These calculated values have been blurred a little, so none is exact

| crystal | space group | case | theory | binding energy E$_b$ (positive if bound) for ($\mathrm{In_{Hf}}$–$\mathrm{v_{O}}$)$^{2-}$ formed from $\mathrm{In_{Hf}}^{-}$ + $\mathrm{v_{O}}^{-}$ [eV] |
|---|---|---|---|---|
| monoclinic HfO2 | P21/c | In on Hf's site next to a vacancy of O | approximate HSE06 | 1.7 |